Calculated results with some random noise added

At the approximate HSE06 level, Si vacancy in sinoite (Si2N2O) (remark: the host may rearrange around v_Si(-2); v_Si can rearrange into a lower defect) shows a transition level below conduction band (0/-2) of 3.83 eV.
According to approximate HSE06, the nearest-neighbour configuration of a vacancy left by a missing O atom and an empty O lattice site in hafnon, HfSiO4 has a 0/-2 transition level relative to the CBM (downward) of 0.93 eV.
According to approximate HSE06, one N atom in an interstitial position in the first coordination shell of substitutional Sc on the Al site in wurtzite AlN has a ε(+1/0) measured down from the conduction band edge of 4.11 eV.
According to approximate HSE06, B occupying one C site directly beside an empty Si lattice site in 3C-SiC (remark: B_C–v_Si(0) can rearrange into a lower defect; B_C–v_Si(-1) can rearrange into a lower defect) has a CBM-referenced depth of ε(0/-1) of 1.24 eV.
At the approximate HSE06 level, a Hf atom occupying an Y site in cubic Y2O3 (space group Ia-3) shows a E_C − ε(0/-1) of 0.61 eV.
At the approximate HSE06 level, carbon at an oxygen site next to carbon in place of one oxygen atom in HfZrO4 (space group Pc) (an ordered alloy) (remark: a level of C_O–C_O may be missing) shows a E_C − ε(0/-2) of 1.09 eV.
According to approximate HSE06, the Zn_Ga-V_Ga pair in wurtzite GaN (remark: Zn_Ga–v_Ga(+1) can rearrange into a lower defect; the host may rearrange around Zn_Ga–v_Ga(+1); Zn_Ga–v_Ga(0) can rearrange into a lower defect; the host may rearrange around Zn_Ga–v_Ga(0); Zn_Ga–v_Ga can rearrange into a lower defect) has a depth of the +1/0 level below the CBM of 2.23 eV.
At the approximate HSE06 level, an empty O lattice site and Zr occupying one Si site on neighbouring sites in α-quartz SiO2 (space group P3221) shows an energy of the 0/-1 transition below the conduction band bottom of 1.06 eV.
According to approximate HSE06, the La_Hf-Ta_Hf pair in polar orthorhombic HfO2 (space group Pca21) has an energy of the +1/0 transition below the conduction band bottom of 5.56 eV.
According to approximate HSE06, a V_O vacancy in fluorite CeO2 (remark: a lower state of v_O(0) may be missing; a lower state of v_O(+1) may be missing) has a E_C − ε(+1/0) of 1.34 eV.
According to approximate HSE06, a S atom occupying an O site in alpha-quartz GeO2 has an energy of the +1/0 transition below the conduction band bottom of 3.98 eV.
According to approximate HSE06, the B_Si-H_i pair in β-Si3N4 has a transition level below conduction band (0/-2) of 1.65 eV.
At the approximate HSE06 level, the B_Be-B_Be pair in wurtzite BeO shows a charge transition level (0/-1) below the conduction band minimum of 1.67 eV.
At the approximate HSE06 level, a nearest-neighbor pair of N at an O site and substitutional F on the O sublattice in α-Al2O3 shows a CBM-referenced depth of ε(+1/0) of 5.86 eV.
At the approximate HSE06 level, a complex of the S-on-C substitution and S substituting for C at nearest-neighbour separation in diamond shows a transition level below conduction band (+2/+1) of 2.15 eV.